Estimates from a network trained on simulations for real and hypothetical materials (not calculations):

[ML-r2SCAN+D3] a-Sb₁₃Se₄₈Si₃₉ (remark: a learned potential made the glass): ΔEf = -0.21 eV/atom